Approximate values: calculated results with some random noise added.

Here the dopant energy difference (Si0.5Ge0.5 interior minus Si interior) for P in place of Ge or Si at the interface of Si0.5Ge0.5 on Si(111) (1.95×10¹⁴ per cm²) (remark: the alloy is an ordered stand-in) is given by approximate DFT-r2SCAN as about 0.2 eV.
The table lists the approximate DFT-r2SCAN E_m (3D, upper bound) for fluorine interstitial migration in monoclinic HfO2 (q=+1) (remark: The r2SCAN search in 96 sites also met a path whose top is at only about 1.8 eV; At the highest saddle the closed shell isn't the lowest electronic state; If the spin changes on the way, to 2 unpaired electrons, the barrier in r2SCAN could be as low as 1.86 eV; If the spin changes on the way, to 2 unpaired electrons, the barrier in HSE06 could be as low as 2.31 eV) as 3.1 eV.
Using approximate DFT-HSE06, we find that the dopant energy on the Ga lattice site in the second In0.5Ga0.5P atomic layer from the interface, relative to the primary interface site for Be replacing Al, Ga or In at the interface of In0.5Al0.5P grown on (001) In0.5Ga0.5P (1.55×10¹⁴/cm²) is 0.02 eV.
Based on approximate DFT-HSE06, the (3-/5-) charge transition level below the CBM for a vacancy of La next to a vacancy of O in hexagonal La2O3 (P-3m1) (remark: v_La–v_O(-5) may not be converged) is estimated at 0.12 eV.
